Approximate values from a learned model for real and hypothetical materials (not simulated directly):

Q: What does ML-DFT-r2SCAN give for a dilute V impurity in fcc gallium?
A: The ΔH_sol (elemental solute reference) is -0.36 eV.

Task: estimate the ML model of a dielectric-dependent hybrid+SOC result for the junction between PbTiO₃ and KTa₀.₅Nb₀.₅O₃ grown on KTaO₃(001) (remark: this method failed a lab check).
Answer: valence band offset of PbTiO₃ with respect to KTa₀.₅Nb₀.₅O₃ 1.09 eV

Q: What does ML-r²SCAN+rVV10 give for bilayer AgBiP2S6 (remark: this method failed a lab check)?
A: The work of separation is 0.267 J m⁻².

Q: What does ML-DFT-r2SCAN give for monoclinic ordered Hf₀.₂₅Zr₀.₇₅GeO₃ [Pc]?
A: The shear modulus G is 49 GPa.

Q: What does ML-r²SCAN with HSE06's shift give for melt-quenched amorphous silicon magnesium oxide (Mg/(Si+Mg) = 0.11) (remark: a learned potential made the glass; this method failed a lab check)?
A: The predicted Tauc gap is 7.12 eV.

Q: What does ML-r²SCAN+rVV10 give for the (107) surface of tetragonal Y₄In₃O₄ [I4/mmm]?
A: The surface formation energy is 1.02 J m⁻².

Task: estimate the ML-DFT-r2SCAN result for cubic AuInGa [F4̄3m].
Answer: predicted E_gap 0.00 eV

Q: What does ML-DFT-r2SCAN give for the (310) surface of tetragonal Nb₂NiGe₂ [P4/mbm]?
A: The surface formation energy is 1.70 J m⁻².

Q: What does ML-r²SCAN with HSE06 band edges give for Fe_Li in tetragonal Li₈N₂Se [I4₁md] (optimal growth conditions for forming the defect) (remark: further charges may be stable)?
A: The defect formation energy with E_F halfway between the VBM and CBM is 1.02 eV.

Q: What does ML-DFT-HSE06 give for Ni_Cu in orthorhombic ErCuS₂ [Pnma] (remark: further charges may be stable; 4f levels left out)?
A: The E(0/-) - E_VBM is 1.94 eV.

Q: What does ML-r²SCAN+rVV10 with HSE06 band edges give for Pnma LaYO3(001) on Cmc21 BaMgF4(010)?
A: The valence band offset of LaYO₃ with respect to BaMgF₄ is 4.10 eV.

Task: estimate the ML-DFT-HSE06 result for Ag2RuF6 [P21/m].
Answer: predicted E_gap 2.38 eV

Q: What does an ML model of a dielectric-dependent hybrid+SOC give for the junction between β-Ga₂O₃ and β-Al₀.₅In₀.₅GaO₃ grown on β-Al₀.₇₅Ga₁.₂₅O₃(010) (remark: this method failed a lab check)?
A: The valence band offset of β-Ga₂O₃ with respect to β-Al₀.₅In₀.₅GaO₃ is -0.28 eV.

Q: What does ML-r²SCAN with HSE06 band edges give for ZrIr2 on H-terminated diamond(111) (remark: this method failed a lab check)?
A: The electron barrier height is 4.05 eV.

Q: What does ML-DFT-r2SCAN give for rhombohedral SrYZr₂N₄ [R3̄m]?
A: The shear modulus G is 134 GPa.

Q: What does ML-r²SCAN+rVV10 with HSE06 band edges give for Cd(0001) on AlN(112̄0)?
A: The electron barrier height is 2.71 eV.